# Properties predicted by machine learning

ML-r2SCAN predicts that the (010) surface of Nb5B6 in P2221 has a work function φ of 3.91 eV.
ML-r2SCAN gives Ra4SiP4 in P42/nmc (at 300 K) a κ_lat without phonon-isotope scattering of 1.47 W/m-K.
ML-r2SCAN predicts that the neutral point defect V_Ni in ZrAuNi2 in Amm2 (Ni-rich) has an energy of formation of 0.93 eV.
ML-r2SCAN+rVV10 predicts that tetragonal Ba2HfS4(001) grown on TiZrO4(001) [P21] [ferroelectric hafnia (100)] (remark: this method failed a lab check) has an ideal work of separation (W_sep) of 0.90 J m⁻².